Neural-network predictions for real and hypothetical materials (not first-principles results)

Ba4Ta25O40 in #10 by ML-r2SCAN meta-GGA => net magnetic moment μ 0.001 Bohr magnetons per atom
Sr2CrWO7 in P3m1, at 300 K by ML-r2SCAN+U => lattice thermal conductivity 2.90 W/m·K
CsKBe2Cl6 in C2/c by ML-r2SCAN+rVV10 shifted to the HSE06 gap => predicted absorption onset energy minus bandgap 0.219 eV
Sr2CaC6O6P6 in R-3, at 300 K by ML-r2SCAN meta-GGA => lattice thermal conductivity including grain-boundary scattering (100 nm grains) 1.22 W/m·K